Estimates, from a fitted model

For each compound: ML-estimated dielectric constant; ML-estimated high-frequency dielectric constant; ML-estimated formation enthalpy [eV/atom]; ML-estimated Debye temperature θ_D [K]
Sr<sub>2</sub>TiIn<sub>6</sub>Ge<sub>2</sub>O<sub>17</sub>: 20 3.75 -2.28 396
LiZnBr<sub>3</sub>: 7.4 3.18 -1.41 165
Li<sub>3</sub>SbB<sub>0.0472</sub>Bi<sub>0.0118</sub>O<sub>4.089</sub>: 11 3.20 -2.12 533
Ba<sub>2</sub>In<sub>0.3</sub>Sc<sub>0.7</sub>NbB<sub>0.036</sub>O<sub>6.054</sub>: 39 4.60 -3.30 475
Ti<sub>2</sub>V<sub>2</sub>O<sub>9</sub>: 23 4.74 -2.77 477
Eu2MnNiO6: 19 6.3 -2.61 414
Rb<sub>3</sub>AlTeI<sub>10</sub>: 7.7 4.55 -0.94 106
CsZr0.23Mo1.77O6: 13 3.64 -2.22 245
PbTi<sub>0.81</sub>Hf<sub>0.19</sub>O<sub>3</sub>: 130 5.7 -2.56 302
Sr<sub>2</sub>As<sub>2</sub>Se<sub>7</sub>: 12 6.7 -0.87 193
Na<sub>2</sub>Mn<sub>2</sub>B<sub>2</sub>S<sub>0.7</sub>O<sub>6.3</sub>: 9 2.87 -2.29 477
Sr7Ga6Sn3O22: 15 3.50 -2.63 454
Ag<sub>2</sub>Te<sub>3</sub>S<sub>3</sub>O<sub>16</sub>: 14 3.67 -1.17 262
K<sub>3</sub>ErBr<sub>6</sub>: 6.1 2.73 -2.11 146
Eu<sub>6</sub>Br<sub>8</sub>O<sub>3</sub>: 9 3.93 -2.70 186
Sr<sub>2</sub>LaSbO<sub>6</sub>: 18 3.77 -2.96 417